| Crystal | Space group | Method | Static dielectric constant ε_0 |
|---|---|---|---|
| monoclinic ordered SrSe0.25Te0.75 | C2/m | ML-r²SCAN and r²SCAN+rVV10 | 10.4 |